Machine-learning estimates for possibly hypothetical materials (not simulated directly).

With ML-r2SCAN+rVV10, we obtain for amorphous Nb89Sb11 oxide (remark: a learned potential made the glass) an energy of formation ΔEf of -2.7 eV/atom.

With ML-DFT-r2SCAN, we obtain for the Ti3Ta/a-HfSiO4 interface (remark: a learned potential made the glass; this method failed a lab check) a gate electrode EWF of 4.0 eV.

Calculations on amorphous Sn54As46 with ML-r2SCAN with HSE06's shift (remark: a learned potential made the glass; this method failed a lab check) yield an estimated optical band gap Eg from the Tauc plot of 0.3 eV.

With ML-DFT-r2SCAN, we obtain for a neutral germanium vacancy in orthorhombic Ca2Ge (Ge-rich) an energy of formation of 3.2 eV.